Q: What does ML-r2SCAN+rVV10 give for the TaN(100)/1L-SnO contact?
A: The unrelaxed W$_{sep}$ is 1.64 J/m².

Task: estimate the ML-r2SCAN+rVV10 result for the Ti$_3$C$_2$Cl$_2$/1L-ZrSe$_3$ contact.
Answer: unrelaxed W$_{sep}$ 0.29 J/m²

Task: estimate the ML-r2SCAN+rVV10 result for the HfN(100)/1L-Bi$_2$Te$_3$ contact.
Answer: unrelaxed W$_{sep}$ 1.39 J/m²

Q: What does ML-r2SCAN+rVV10 give for the Ti(10$\bar{1}$1)/1L-antimonene contact?
A: The unrelaxed W$_{sep}$ is 3.66 J/m².

Task: estimate the ML-r2SCAN+rVV10 result for the CoSi$_2$(111)/1L-PdS$_2$ contact.
Answer: unrelaxed W$_{sep}$ 1.14 J/m²

Q: What does ML-r2SCAN+rVV10 give for the ZrSiS/1L-SnSe contact?
A: The unrelaxed W$_{sep}$ is 0.39 J/m².

Task: estimate the ML-r2SCAN+rVV10 result for the Cd(0001)/1L-BiOBr contact.
Answer: unrelaxed W$_{sep}$ 0.33 J/m²

Q: What does ML-r2SCAN+rVV10 give for the Ru(0001)/1L-α-In$_2$Se$_3$ (tetrahedral In down) contact?
A: The unrelaxed W$_{sep}$ is 2.20 J/m².

Task: estimate the ML-r2SCAN+rVV10 result for the 1T-TaS$_2$/1L-HfSe$_2$ contact.
Answer: unrelaxed W$_{sep}$ 0.27 J/m²

Task: estimate the ML-r2SCAN+rVV10 result for the VS$_2$/1L-SnO contact.
Answer: unrelaxed W$_{sep}$ 0.26 J/m²

Q: What does ML-r2SCAN+rVV10 give for the TaS$_2$/1L-Bi$_2$Te$_3$ contact?
A: The unrelaxed W$_{sep}$ is 0.29 J/m².

Q: What does ML-r2SCAN+rVV10 give for the Ni(100)/1L-α-In$_2$Se$_3$ (tetrahedral In down) contact?
A: The unrelaxed W$_{sep}$ is 3.63 J/m².

Task: estimate the ML-r2SCAN+rVV10 result for monolayer SnSe2 on VN(100).
Answer: unrelaxed W$_{sep}$ 0.88 J/m²

Task: estimate the ML-r2SCAN+rVV10 result for the Rh(110)/1L-WSSe (Se side down) contact.
Answer: unrelaxed W$_{sep}$ 1.41 J/m²

Task: estimate the ML-r2SCAN+rVV10 result for monolayer PdS2 on NiAl(110).
Answer: unrelaxed W$_{sep}$ 1.73 J/m²

Task: estimate the ML-r2SCAN+rVV10 result for the Ti$_2$CCl$_2$/1L-MoSSe (Se side down) contact.
Answer: unrelaxed W$_{sep}$ 0.29 J/m²